# Neural-network predictions for known or invented materials (not simulated directly)

When a neutral O vacancy in Sc16In8NO7 (I-4m2) (O-rich) is calculated with ML-DFT (r2SCAN), the E_f is 6.55 eV.

We ran ML-DFT (r2SCAN) on a neutral O vacancy in Zn2PtO4 (P4322) (O-rich) and found that its E_f is 2.86 eV.